Estimated by a model fitted to DFT

Within ML-predicted r2SCAN+rVV10, rhombohedral Ni3Se2(10-11) on top of cuprite Cu2O(110) (remark: this method failed a lab check: work of separation) is found to have an ideal work of separation (W_sep) of 1.37 J/m^2.
Within ML-predicted r2SCAN+rVV10, hexagonal TaSi2(10-10) on top of hexagonal Hf(0001) is found to have an ideal work of separation (W_sep) of 4.22 J/m^2.